Values estimated by a neural network (not simulated directly)

Task: estimate the ML-r2SCAN+rVV10 with HSE06 band edges result for the Fm-3m KH(100)/Pa-3 SrN2O6(100) heterojunction.
Answer: valence band lineup (KH measured from SrN2O6) 4.40 eV